Estimates for ideal, clean interfaces

ML-r2SCAN+rVV10 predicts that cubic YNiSb(110) deposited on monoclinic ZrS$_3$(001) has a separation work of 1.21 J/m^2.

ML-r2SCAN+rVV10 predicts that hexagonal YB$_2$(10$\bar{1}$1) deposited on trigonal NiTe$_2$(0001) has a separation work of 1.55 J/m^2.

ML-r2SCAN+rVV10 predicts that cubic ThSe(100) deposited on tetragonal Nb$_3$B$_2$(110) has a separation work of 3.13 J/m^2.

ML-r2SCAN+rVV10 predicts that orthorhombic ZrPtGe(100) deposited on cubic GaAs(100) (remark: this method failed a lab check: work of separation) has a separation work of 3.01 J/m^2.

ML-r2SCAN+rVV10 gives cubic Co$_2$FeAl(111) deposited on tetragonal Pt$_2$Si(112) a separation work of 3.47 J/m^2.

ML-r2SCAN+rVV10 predicts that trigonal PtS$_2$(0001) deposited on orthorhombic Sr$_2$Ge(100) has a separation work of 1.12 J/m^2.

ML-r2SCAN+rVV10 predicts that cubic NiAl(110) deposited on cubic Co(100) has a separation work of 3.73 J/m^2.

ML-r2SCAN+rVV10 predicts that Ni(001) on B-ended VB2(0001) (aluminium diboride structure) (remark: this method has passed no lab check, and failed one on pairs that react) has an ideal work of separation (W$_{sep}$) of 5.17 J/m^2.

ML-r2SCAN+rVV10 gives hexagonal HfB$_2$(10$\bar{1}$1) deposited on rhombohedral RbNdSe$_2$(10$\bar{1}$4) (remark: this method failed a lab check: work of separation) a separation work of 1.17 J/m^2.

ML-r2SCAN+rVV10 gives orthorhombic V$_3$B$_4$(001) deposited on hexagonal TiSe(10$\bar{1}$0) a separation work of 2.8 J/m^2.

ML-r2SCAN+rVV10 predicts that trigonal AgScSe$_2$(10$\bar{1}$0) deposited on hexagonal WSe$_2$(0001) has a separation work of 0.26 J/m^2.

ML-r2SCAN+rVV10 gives cubic SrMg(111) deposited on trigonal MgBr$_2$(0001) (remark: this method failed a lab check: work of separation) a separation work of 0.34 J/m^2.

ML-r2SCAN+rVV10 predicts that hexagonal LiO(0001) deposited on orthorhombic Ag$_2$SeO$_4$(001) has a separation work of 0.81 J/m^2.

ML-r2SCAN+rVV10 predicts that P-3m1 HfS2(0001) on Cmc21 Ag2GeS3(100) has a separation work of 0.26 J/m^2.

ML-r2SCAN+rVV10 predicts that hexagonal MoN(11$\bar{2}$0) deposited on cubic VTc(111) has a separation work of 4.54 J/m^2.

ML-r2SCAN+rVV10 predicts that rhombohedral PdCoO$_2$(01$\bar{1}$2) deposited on tetragonal CuGaSe$_2$(101) (remark: this method failed a lab check: work of separation) has a separation work of 1.15 J/m^2.

ML-r2SCAN+rVV10 predicts that cubic PtIn$_2$(111) deposited on hexagonal Cr$_2$AlC(0001) has a separation work of 2.87 J/m^2.

ML-r2SCAN+rVV10 gives Fm-3m Fe3Si(110) on R-3 MnTiO3(01-12) (remark: this method failed a lab check: work of separation) a separation work of 1.47 J/m^2.

ML-r2SCAN+rVV10 gives P6/mmm HfB2(10-11) on P3121 BiPO4(10-10) (remark: this method failed a lab check: work of separation) a separation work of 1.59 J/m^2.

ML-r2SCAN+rVV10 gives hexagonal Ti(10$\bar{1}$0) deposited on hexagonal Ru(10$\bar{1}$1) a separation work of 6.12 J/m^2.

ML-r2SCAN+rVV10 gives hexagonal TaS$_2$(0001) deposited on tetragonal InGaP$_2$(100) [zincblende (110)] (remark: this method failed a lab check: work of separation) a separation work of 0.45 J/m^2.

ML-r2SCAN+rVV10 gives tetragonal PaAs$_2$(001) deposited on cubic TmIn$_3$(100) a separation work of 1.47 J/m^2.

ML-r2SCAN+rVV10 gives cubic BaMoO$_3$(100) deposited on cubic LaPt$_2$(100) a separation work of 3.22 J/m^2.

ML-r2SCAN+rVV10 gives cubic LiTl(111) deposited on cubic NdB$_6$(111) a separation work of 1.27 J/m^2.